(010)-oriented CoNaH₂BP₂O₉ surface in Cc, from the bulk band edges by ML-r²SCAN+U → ionization potential 6.72 eV
(112)-oriented FeSe₂O₈ surface in C2/m, from the bulk band edges by ML-r²SCAN+rVV10 → ionization potential 8.62 eV
(100)-oriented CaHgSe₂ surface in P-4m2, from the bulk band edges by ML-r²SCAN+rVV10 → ionization potential 5.70 eV
(011)-oriented Cd₃P₂O₈ surface in P2₁/c, from the bulk band edges by ML-r²SCAN → ionization potential 7.47 eV
(100)-oriented WTcBa₂O₆ surface in Fm-3m, from the bulk band edges by ML-r²SCAN+U → ionization potential 2.56 eV
(010)-oriented HgTi₄Mg₃Ge₄O₂₀ surface in P-1, from the bulk band edges by ML-HSE → ionization potential 8.22 eV
(111)-oriented CdSc₂S₄ thiospinel surface, from the bulk band edges by ML-HSE → ionization potential 5.40 eV
(001)-oriented Ag₂Cs₂SeS surface in P2₁/m, from the bulk band edges by ML-HSE → ionization potential 3.94 eV
(120)-oriented BiNaGeS₃ surface in P2₁/m, from the bulk band edges by ML-HSE → ionization potential 4.99 eV
(001)-oriented Ga₂SbAs surface in I-42d, from the bulk band edges by ML-r²SCAN → ionization potential 4.66 eV
(001)-oriented ZnGeAsP surface in I2₁2₁2₁, from the bulk band edges by ML-r²SCAN → ionization potential 5.32 eV
(22-1)-oriented WFeNdNaO₆ surface in Cm, from the bulk band edges by ML-HSE (remark: 4f levels left out) → ionization potential 5.16 eV
(010)-oriented CrOAt surface in Pmmn, from the bulk band edges by ML-r²SCAN+U+rVV10 → ionization potential 5.08 eV
ZnWO4 in I41/a, (101) surface, from the bulk band edges by ML-r²SCAN → ionization potential 7.39 eV
(0001)-oriented SmRbSe₂ surface in R-3m, from the bulk band edges by ML-HSE (remark: 4f levels left out) → ionization potential 2.12 eV
Fr2PdBr6 in Fm-3m, (111) surface, from the bulk band edges by ML-r²SCAN+rVV10 → ionization potential 6.36 eV
NiSiS in P213, (100) surface, from the bulk band edges by ML-r²SCAN+rVV10 → ionization potential 5.44 eV
(100)-oriented Cu₃Zr₂Sr₄Rb₉Se₁₄ surface in P2₁/c, from the bulk band edges by ML-r²SCAN+rVV10 → ionization potential 3.32 eV
CsYTe2 in R-3m, (10-14) surface, from the bulk band edges by ML-r²SCAN+rVV10 → ionization potential 4.40 eV
(001)-oriented LuPSe₃S surface in P-1, from the bulk band edges by ML-r²SCAN+rVV10 → ionization potential 6.17 eV
(010)-oriented Nb₄Ta₄SnO₂₁ surface in P2/c, from the bulk band edges by ML-r²SCAN → ionization potential 6.47 eV
(001)-oriented GeTi₂O₆ surface in C2/m, from the bulk band edges by ML-r²SCAN → ionization potential 7.34 eV
Sr2Ti4Te2WO19 in I41/amd, (101) surface, from the bulk band edges by ML-HSE → ionization potential 7.60 eV
(230)-oriented Cd₄TeS₃ surface in Pmn2₁, from the bulk band edges by ML-HSE → ionization potential 6.29 eV
(100)-oriented ScCsCl₄ surface in Pnma, from the bulk band edges by ML-HSE → ionization potential 7.78 eV
(20-1)-oriented NpMg₂Na₃S₆ surface in C2/m, from the bulk band edges by ML-r²SCAN → ionization potential 4.76 eV
(01-12)-oriented AgCs₃S₂ surface in R-3c, from the bulk band edges by ML-r²SCAN+rVV10 → ionization potential 3.00 eV
(001)-oriented ZnGe₂O₅ surface in Cmcm, from the bulk band edges by ML-HSE → ionization potential 7.73 eV
(210)-oriented PbBaO₃ surface in Pm-3m, from the bulk band edges by ML-HSE → ionization potential 5.53 eV
(001)-oriented C₃₀H₂₈Fe₂N₆O₁₀ surface in P-1, from the bulk band edges by ML-HSE → ionization potential 5.78 eV
(11-1)-oriented Ba₄SeS₃ surface in C2/m, from the bulk band edges by ML-r²SCAN+rVV10 → ionization potential 4.66 eV
SeGeO5 in C2/c, (001) surface, from the bulk band edges by ML-HSE → ionization potential 10.11 eV